Properties predicted by machine learning for known or invented materials.

Q: What does ML-r2SCAN+rVV10 give for Cmcm YSi(111) on P63/mmc MoTe2(0001), fit 2 (remark: this method failed a lab check)?
A: The W<sub>sep</sub> is 0.63 J/m².

Q: What does ML-r2SCAN+rVV10 give for orthorhombic GeS(100) with a cubic SrHg(100) overlayer, coincidence cell 2 (remark: this method failed a lab check)?
A: The W<sub>sep</sub> is 1.15 J/m².

Q: What does ML-r2SCAN+rVV10 give for hexagonal GaN(10-10) with a cubic MgPd(110) overlayer (remark: this method failed a lab check)?
A: The W<sub>sep</sub> is 2.01 J/m².

Q: What does ML-r2SCAN+rVV10 give for cubic GeTe(110) with a hexagonal BaAgP(0001) overlayer (remark: this method failed a lab check)?
A: The W<sub>sep</sub> is 0.72 J/m².

Task: estimate the ML-r2SCAN+rVV10 result for cubic BaSnO<sub>3</sub>(110) with a tetragonal Cu<sub>2</sub>CdGeSe<sub>4</sub>(001) overlayer, coincidence cell 2 (remark: this method failed a lab check).
Answer: W<sub>sep</sub> 0.61 J/m²

Task: estimate the ML-r2SCAN+rVV10 result for Fm-3m Co2FeAl(111) on Pcca BiGaO3(010) (remark: this method failed a lab check).
Answer: W<sub>sep</sub> 1.62 J/m²

Task: estimate the ML-r2SCAN+rVV10 result for I4/mmm Pt2Si(112) on I-42d CuInS2(110) (remark: this method failed a lab check).
Answer: W<sub>sep</sub> 1.36 J/m²

Task: estimate the ML-r2SCAN+rVV10 result for bixbyite Ho<sub>2</sub>O<sub>3</sub>(110) with a tetragonal Sn(110) overlayer (remark: this method failed a lab check).
Answer: W<sub>sep</sub> 0.90 J/m²

Task: estimate the ML-r2SCAN+rVV10 result for Pnma SnSe(100) on P41212 SiO2(100) (remark: this method failed a lab check).
Answer: W<sub>sep</sub> 1.33 J/m²

Task: estimate the ML-r2SCAN+rVV10 result for cubic NaBr(100) with a cubic TiRu(100) overlayer (remark: this method failed a lab check).
Answer: W<sub>sep</sub> 0.74 J/m²

Q: What does ML-r2SCAN+rVV10 give for orthorhombic V<sub>3</sub>B<sub>4</sub>(001) with a zinc-blende BN(110) overlayer (remark: this method failed a lab check)?
A: The W<sub>sep</sub> is 3.21 J/m².

Task: estimate the ML-r2SCAN+rVV10 result for fcc Cu(111) with a hexagonal K<sub>3</sub>Sb(0001) overlayer (remark: this method failed a lab check).
Answer: W<sub>sep</sub> 0.92 J/m²